Output of a DFT surrogate for possibly hypothetical materials

Ti5V10Ga3Ni2 in P41, (113) surface | ML-r2SCAN | work function 4.00 eV
a-MgAlON (24.3 at.% Mg, 22.4 at.% Al, 44.3 at.% O and 9.1 at.% N) | an ML model of a learned potential | mass density 2.88 g/cm³
a-BZrYON (21 at.% B, 18.1 at.% Zr, 2.9 at.% Y, 29.5 at.% O and 28.4 at.% N) | ML-r²SCAN+rVV10 (remark: a learned potential made the glass) | Young's modulus 117 GPa
Be12AlFe2Cu2Pt2 in P21/m | ML-r2SCAN | modulus of rigidity (G) 117 GPa
P63/mmc Ru(10-10) on R-3c LaAlO3(10-14) | ML-r²SCAN+rVV10 with HSE06 band edges (remark: this method failed a lab check) | Schottky barrier height for electrons 1.72 eV
C₁₀H₁₄Cl₂N₁₀O in Pc | ML-HSE06 | estimated bandgap 4.20 eV
WIr on BAs (001) | ML-r²SCAN with HSE06 band edges (remark: this method failed a lab check) | Schottky barrier height for electrons 1.34 eV
Immm LiC(101) on R-3 CaSnO3(0001) | ML-r²SCAN+rVV10 (remark: this method failed a lab check) | work of separation 0.85 J m-2
PbTe (100) on a MoSe₂ (0001) substrate | ML-r²SCAN+rVV10 (remark: this method failed a lab check) | work of separation 0.35 J m-2
monolayer PtTe2 on VS2 | ML-r²SCAN+rVV10 with HSE06 band edges (remark: this method failed a lab check) | Schottky barrier height for electrons 0.91 eV
AgGaTe₂ (101) covered by BaGeF₆ (011̄2) | ML-r²SCAN+rVV10 with HSE06 band edges | band offset VBM(BaGeF₆) − VBM(AgGaTe₂) -5.60 eV
Ni₂Si on 3C-SiC (100) | ML-r2SCAN | specific interface energy γ_i 1.85 J m-2
LaNiAuAl₅ in Imm2 | ML-r2SCAN | bulk modulus B 102 GPa
Ga (111) on Rb₂Te (111), coincidence cell 2 | ML-r²SCAN+rVV10 with HSE06 band edges (remark: this method failed a lab check) | Schottky barrier height for electrons 0.70 eV
Na₂Ti₅Te₈ in C2/m | ML-r2SCAN | estimated bandgap 0.00 eV
CaTi on amorphous SiO2 | ML-r2SCAN (remark: a learned potential made the glass; this method failed a lab check) | WF_eff 2.99 eV